According to ML-DFT-r2SCAN, a-Al–Sr–O (23 at.% Al, 21.2 at.% Sr and 55.8 at.% O) (remark: a learned potential made the glass) has a static k value of 10.6.
According to ML-GW (G₀W₀@r2SCAN), AgAlTeSe (Cc) has an estimated energy band gap of 2.39 eV.
At the ML-DFT-r2SCAN level, monoclinic C4 Cr3 Lu6 Ru1 Y2 Zn4 (No. 5) shows an incompressibility of 95 GPa.
At the ML-DFT-r2SCAN level, monoclinic barium chromium fluoride BaCrF5 (No. 4) shows a hole effective mass of 38 m₀.
At the ML-r2SCAN+rVV10 with HSE06 band edges level, Im-3m Na(110) on P42/nmc ZrO2(101) (remark: this method failed a lab check) shows a barrier height ΦBn of 0.64 eV.
According to ML-r2SCAN+U, SrMnF6 (R-3m) has an electron effective mass m* of 3.6 m₀.
At the ML-r2SCAN on a learned potential's paths level, migration of the barium vacancy in tetragonal barium titanium oxide Ba2TiO4 (No. 139) (ion charge: 2, path: the easiest) shows a diffusion energy barrier of 2.08 eV.
At the ML model of a dielectric-dependent hybrid+SOC level, the KTaO3/CaZrO3 heterojunction on a (001) KNb0.25Sb0.75O3 substrate (remark: this method failed a lab check) shows a ΔEc (CaZrO3 relative to KTaO3) of 2.18 eV.
At the ML-r2SCAN+rVV10 level, a-SnGeTe (atomic ratio Sn:Ge:Te = 8:43:49) (remark: a learned potential made the glass) shows an E-modulus of 30.5 GPa.
According to ML-DFT-r2SCAN, a Hf5Sn3/ZnSe (001) Schottky contact has an energy per unit interface area of 0.01 J m⁻².
At the ML model of the study of adsorption in HSE06+D4 (starting from r2SCAN's structures) level, the (100) surface of C4H8BrNO2 (P212121) shows a HSE06-D4 adsorption energy of NH3 of -0.92 eV.
According to ML-r2SCAN with HSE06 band edges, a TaB2/AlGaN2 (0001) Schottky contact (remark: this method failed a lab check) has a barrier height ΦBn of 2.53 eV.
At the ML-DFT-r2SCAN level, tetragonal intermetallic CaAu6Sn2(103) (No. 123) shows a surface energy σ of 0.62 J m⁻².
At the ML-DFT-r2SCAN level, tetragonal B1 Ga7 In7 N1 P14(001) (No. 122) shows a surface energy σ of 1.01 J m⁻².
According to ML-r2SCAN+rVV10 with HSE06 band edges, cubic CoSi2 (110) on top of cubic BN (110) (remark: this method failed a lab check) has a barrier height ΦBn of 2.98 eV.
According to ML-r2SCAN+rVV10, monoclinic Ba4 Be4 O1 Se1 Te6 (No. 15) has a mean linear CTE at 300 K of 14.3 ppm/°C.
At the ML-r2SCAN with HSE06's shift level, amorphous Al51La25Y19Hf5 oxide (remark: a learned potential made the glass; this method failed a lab check) shows an estimated E_Tauc of 5.82 eV.
At the ML-DFT-r2SCAN level, tetragonal barium lanthanum niobium nitride BaLa2Nb2N6 (No. 139) (remark: without LO-TO splitting) shows a highest phonon wavenumber at q = 0 (without LO–TO splitting) of 802 cm-1.
According to ML-DFT-r2SCAN, monoclinic As1 P3 Sn2 Sr2 (No. 5) (300 K) has a lattice thermal conductivity κl in the absence of isotopic disorder of 0.98 W/mK.
According to ML-DFT-r2SCAN, Mo in Ru at 850 K has a Gibbs energy of GB segregation of -0.15 eV.
At the ML-DFT-r2SCAN level, rhombohedral C1 Li1 N1 O1 (No. 160) shows a static dielectric constant κ of 4.24.
At the ML-r2SCAN+rVV10 with HSE06 band edges level, the Au (100)–ML ZrS3 interface (remark: this method failed a lab check) shows a barrier height ΦBn of 0.17 eV.
According to ML-DFT-r2SCAN, the a-HfSiO4–crystalline Al3MoN4 interface (remark: a learned potential made the glass; this method failed a lab check) has an effective work function (EWF) of 3.89 eV.
At the ML-r2SCAN+U, with HSE06's ε∞ level, NiMnTi2O6 (C2) shows a static dielectric constant κ of 20.9.
At the ML-r2SCAN with hybrid band edges level, a-ZrO2 deposited on AlGaAs2 (remark: a learned potential made the glass; this method failed a lab check) shows a CBO (ZrO2 relative to AlGaAs2) of 0.75 eV.
At the ML-r2SCAN+rVV10 level, amorphous Mg67Pd23Zr10 oxide (remark: a learned potential made the glass) shows a mass per unit volume of 4.31 g/cc.
At the ML-r2SCAN+U level, cubic copper niobium fluoride CuNbF6 (No. 225) shows a hole effective mass of 4.6 m₀.
At the ML-DFT-r2SCAN level, monoclinic sodium scandium zirconium sulfide Na2Sc2ZrS6(201) (No. 12) shows a surface energy σ of 0.48 J m⁻².
At the ML-r2SCAN+rVV10 with HSE06 band edges level, the CuZn (110)–ML antimonene interface (remark: this method failed a lab check) shows a barrier height ΦBn of 0.62 eV.
At the ML-PBEsol+SOC level, hexagonal intermetallic NaHg2 (No. 191) shows an intrinsic resistivity at 300 K of 23.2 μΩ cm.
According to ML-r2SCAN+rVV10, triclinic C6H6AgN3O5 (No. 2) has an electron effective mass m* of 5.5 m₀.
According to ML-DFT-HSE06, triclinic As1 Na1 S10 Sr1 Te3 (No. 2) has a high-frequency dielectric constant of 7.04.